ML estimates for known or invented materials (not first-principles results)

Ca6Na4K3Cs4H23 (R-3m) was studied in ML-r²SCAN, where its effective mass of holes equals 2.01 mₑ.